Output of a DFT surrogate for possibly hypothetical materials (not first-principles results).

[ML-r2SCAN] TiNb2Rh [P42/mmc]: shear modulus = 88 GPa
[ML-r2SCAN] Am6NpO12 [R-3]: shear modulus = 58 GPa
[ML-r2SCAN] B20Cu3Gd7 [P6/mmm]: shear modulus = 131 GPa
[ML-r2SCAN] AuCCoY2 [P4/mmm]: shear modulus = 60 GPa